Estimated by a model fitted to DFT

ML-DFT-HSE06 gives the B_{Ga}-Cu_{i} complex in wurtzite gallium nitride (P63mc) a binding energy (positive if they attract) (Fermi level at the conduction band's bottom) of 1.18 eV.
ML-predicted DFT-HSE06 predicts that the Nb_{Zn}-Na_{i} complex in InGaZnO4 (IGZO) (P2/m) (ordered alloy phase) has a binding energy (positive if they attract) (Nb_Zn(+2) + Na_i(+1) → Nb_Zn–Na_i(+3)) of -0.58 eV.
estimated DFT-HSE06 predicts that Al on Si's site next to interstitial Mn in diamond cubic Si (Fd-3m) has a binding energy (positive if they attract) (between neutral defects) of 1.69 eV.
surrogate DFT-HSE06 gives the Vac_{O}-Cu_{i} complex in monoclinic gallium oxide a binding energy (positive if they attract) (between neutral defects) of 0.96 eV.